Machine-learning estimates, not calculations

monoclinic HfO2 in P21/c, first-neighbour pair formed by the Lu-on-Hf substitution and Mo on the Hf sublattice by estimated HSE06 (remark: shallow levels aren't counted) -> transition level for 0/-1 relative to the VBM 3.48 eV
Hf0.5Zr0.5O2 in hafnia's polar orthorhombic form, with Hf and Zr in alternate (001) planes, vacancy of Hf next to interstitial Mn by surrogate HSE06 (remark: shallow levels aren't counted) -> ε(-3/-4) − E_V 4.89 eV
4H-SiC, boron atom occupying a carbon site paired with a Co_i interstitial by ML-predicted HSE06 (remark: shallow levels aren't counted) -> (+1/0) level measured from the valence band maximum 1.39 eV
cubic GaAs, In on the Ga sublattice immediately neighbouring P substituting for Ga by ML-HSE06 (remark: shallow levels aren't counted) -> +1/0 charge-state transition energy above the VBM 0.83 eV
monoclinic ZrO2, Sc on Zr's site next to interstitial Mn by estimated HSE06 (remark: shallow levels aren't counted) -> +1/0 charge-state transition energy above the VBM 2.98 eV
silicon, nearest-neighbour configuration of a single Sc atom replacing Si and S occupying one Si site by estimated HSE06 (remark: shallow levels aren't counted) -> +1/0 level relative to the VBM 0.92 eV